These notes report only estimates from a machine-learned model of what the named methods would give, not calculations or measurements. Some random noise has been added.

Property: binding energy for neutral defects (isolated defects minus complex); system: the Cu_Si–Al_i center in zinc-blende Si0.5Ge0.5 (an ordered alloy); surrogate HSE06 value: 2.7 eV.
The surrogate r²SCAN prediction for the impurity-modified work of separation of the TiN(001)-on-Si2N2O(110) interface carrying 4.0 atoms/nm² of O (remark: not checked against measurements) is 1.43 J m-2.
For a system consisting of oxygen at the germanium position complexed with copper at the silicon position in zinc-blende Si₀.₅Ge₀.₅ (F4̄3m, an ordered alloy), the surrogate HSE06 binding energy (positive if they attract) (between neutral defects) is 1.5 eV.
Going by surrogate r²SCAN, the segregation energy (energy change on moving the dopant from inside the semiconductor to its most stable interface site) for the C_i defect where Sc5Si3 meets SiGe(001) (remark: an idealized interface) should be -3.35 eV.
The surrogate r2SCAN+rVV10 prediction for the work of separation (relaxed separated slabs minus the joined interface, per unit area, with the impurity on its preferred side) of Co(0001) on tetragonal zirconia-type HfO2(001) with an amount of F equivalent to 0.21 ML trapped beneath the film (remark: this method failed a lab check: a work of adhesion's change between two substrates) is about 1.5 J m-2.
The pair binding energy for a single Te atom replacing S and an added Li atom on top of the layer side by side in single-layer WS2 (remark: all defects neutral), according to surrogate HSE06, is 0.55 eV.
We report the surrogate HSE06 binding energy (positive if they attract) (between neutral defects) for the (Vac_Zr + Au_Zr) complex in monoclinic ZrO2 as 0.77 eV.
The surrogate HSE06 number for the E_b (neutral defects, positive if bound) of the Moᵢ–Nbᵢ center in ZB indium(III) phosphide is 2.2 eV.
When the Ba-Sr pair (BaSi–SrSi) in 4H-silicon carbide is treated with surrogate HSE06, the pairing energy (isolated defects minus complex) for neutral pair from neutral constituents is 0.2 eV.
When the Zr5Ge3/Ge(111) heterointerface hosting a substitutional Ga atom (remark: an idealized interface) is treated with surrogate r²SCAN, the bulk-to-interface transfer energy (dopant energy at the best interface site minus that in the semiconductor) is -0.4 eV.
Estimated dopant segregation energy (positive if the dopant prefers the semiconductor interior to every interface site) for a single Te atom replacing Si at an interface site in the Nb3Rh/Si(001) stack (remark: an idealized interface) (surrogate r²SCAN): about -1.20 eV.
